Estimated by a model fitted to DFT

hafnon, HfSiO4, nearest-neighbor pair of yttrium substituting for hafnium and a Sc_Si substitution by ML-HSE06 → association energy for Sc_Si(+1) + Y_Hf(-1) → Sc_Si–Y_Hf(0) 0.52 eV
α-Al2O3, complex of a V_O vacancy and a Na atom at an interstitial site by ML-estimated HSE06 (remark: shallow levels aren't counted) → E(+1/0) − E_VBM 6.56 eV